Estimates, from a fitted model

compound | ML-estimated elastic constant C11 [gigapascals]
CS: 7.0
ZrSi3O8: 230
C0.94Ta0.4Zr0.6: 531
HoCo2Cu2C: 240
LuRu2W2C: 390
Zr0.05SiB2Mo4.95: 480
tetragonal Dy3Mn29Ge4B10 (#129): 260
GeC (germanium carbide): 400
IrNbV: 380
Mo3Sb6.04Te0.96: 180
Zn0.8Pt0.2Ag: 140
TmRh2B2C: 300
AgLiSO4: 70
SiCO4: 57
SnTe2: 58
Nb0.2Ta0.8C0.91: 698